Formula, Symmetry, Case, Functional, Remark, Result
hexagonal ordered Fe2Ge0.5Si0.5, "P-6m2, no. 187", -, ML-r2SCAN, -, K0 158 GPa
InAs/In0.5625Al0.1875Ga0.25As on InP(001), -, -, ML-HSE06+SOC, this method failed a lab check, CBM of In0.5625Al0.1875Ga0.25As relative to InAs 0.3 eV
orthorhombic YSbS3, "Pnma, no. 62", -, ML-r2SCAN+rVV10, -, static dielectric constant 28
F-43m YPtSb (110)/C2/c YNbO4 (22-1) stack, -, -, ML-r2SCAN+rVV10, this method failed a lab check, W_sep 1.2 J/m^2
P-3m1 CaI2 (0001) deposited on Fm-3m NaI (100), -, -, ML-r2SCAN+rVV10 with HSE06 band edges, -, VBM of CaI2 relative to NaI -0.7 eV
monoclinic Pb2Ti3O8, "C2/m, no. 12", "thallium substituting for lead, growth conditions giving the lowest defect formation energy", ML-r2SCAN+rVV10 with HSE06 band edges, further charges may be stable, defect formation energy at mid-gap 0.0 eV
cubic NaCr4In2Bi3S14, "F-43m, no. 216", -, ML-r2SCAN, -, enthalpy of formation -0.8 eV atom⁻¹
berlinite-structured GaPO4 (01−12) with an Ir (001) overlayer, -, -, ML-r2SCAN+rVV10, this method failed a lab check, W_sep 1.3 J/m^2
tetragonal Mn3Ge4Al(100) surface, "P4/mmm, no. 123", -, an ML model of the study of adsorption in HSE06 (starting from r2SCAN's structures), -, adsorption energy E_ads of S at the HSE06 level -1.3 eV
fcc Co, -, dilute-limit P incorporation, ML-r2SCAN, -, heat of solution with respect to the pure elemental solute -0.6 eV
hexagonal Sc7Ge3, "P6_3mc, no. 186", -, ML-r2SCAN, -, K0 77 GPa
La4MgS3O12, P-1, -, ML-HSE06, -, ε_inf 3.7
orthorhombic Li6ZnO4, "Cmcm, no. 63", -, ML-r2SCAN, -, average linear thermal expansivity at T = 300 K 18 ×10⁻⁶ K⁻¹
Ti5In4Al, P4/mmm, (110) surface, ML-r2SCAN, -, vacuum work function 4.1 eV
monoclinic ordered In0.25Al1.75O3, "Pc, no. 7", -, ML-r2SCAN, -, G 132 GPa
amorphous Sc55Zr45 oxide, -, -, ML-r2SCAN+rVV10, a learned potential made the glass, E-modulus 141 GPa
PdTe on InAs (001), -, -, ML-r2SCAN with HSE06 band edges, this method failed a lab check, Schottky barrier Φn -0.3 eV
rhombohedral ThPI, "R-3m, no. 166", carbon substituting for phosphorus, "an ML model of the study of a defect (r2SCAN+rVV10, against HSE06's band edges)", further charges may be stable, "defect formation energy E_f (EF at midgap, most favorable chemical potentials) 1.9 eV"
triclinic SrSiI6, "P-1, no. 2", -, ML-r2SCAN+rVV10, -, G 5 GPa
orthorhombic AgTa3O8(101) surface, "Ibam, no. 72", from the bulk band edges, ML-HSE06, -, ionization potential 8.0 eV
Mg6GeSe8, Fm-3m, -, ML-HSE06, -, estimated energy gap 0.8 eV
Co5Si, Pm, -, ML-r2SCAN, -, G 83 GPa
cubic TlInSe2, "Fd-3m, no. 227", "neutral selenium vacancy, in the selenium-rich limit", ML-r2SCAN+rVV10, -, defect formation enthalpy ΔHf 2.0 eV
InGaTe3, Cc, -, ML-r2SCAN+U+rVV10, -, estimated energy gap 1.0 eV